Neural-network predictions for known or invented materials (not calculations)

We ran ML-r2SCAN on a neutral O vacancy defect in Sr2TiRuO6 [C2/m] (oxygen-rich environment) and found that its defect formation energy is 4.18 eV.
We ran ML-r2SCAN on a dilute W solute in Ag [Fm-3m] and found that its heat of solution from its element is 3.40 eV.
When Co2(C2O4)(HVO3)2·4H2O(01-1) [P-1] (from the bulk band edges) is calculated with ML-r2SCAN, the ionization energy is 6.19 eV.
When SrNiAs2O7 [P21/c] is calculated with ML-r²SCAN+U and HSE06, the electronic permittivity is 3.03.
When HfCo5(100) [F-43m] is calculated with ML-r2SCAN, the surface energy is 2.50 J/m2.
When AlAs0.875Sb0.125/In0.125Al0.875As on GaAs(110) is calculated with ML-HSE06 + spin-orbit coupling (remark: this method failed a lab check), the hole barrier from the first layer into the second is 0.16 eV.
We ran ML-HSE06 on Nd3ScGa4O12 [R-3c] and found that its static permittivity is 26.3.
We ran ML-r2SCAN on Mg13In4Si12 [Cmmm] and found that its bulk modulus is 60 GPa.
We ran ML-r2SCAN on B at infinite dilution in Mn [P4132] and found that its heat of solution from its element is -0.06 eV.
When non-crystalline Si19.1K18.3Ge5.1O57.5 is calculated with ML-r²SCAN with HSE06's shift (remark: a learned potential made the glass; this method failed a lab check), the estimated Tauc gap is 5.27 eV.
When Fr3V2Br9 [P63/mmc] (temperature: 300 K) is calculated with ML-r²SCAN+U+rVV10, the isotopically pure lattice thermal conductivity is 0.44 W/(m K).
When a Cd0.4375Mg0.5625S0.9375Se0.0625/Hg0.4375Zn0.0625Mg0.5Se0.3125Te0.6875 heterostructure, strained to MgS0.125Te0.875 (001) is calculated with ML-HSE06 + spin-orbit coupling (remark: this method failed a lab check), the hole barrier from the first layer into the second is -1.02 eV.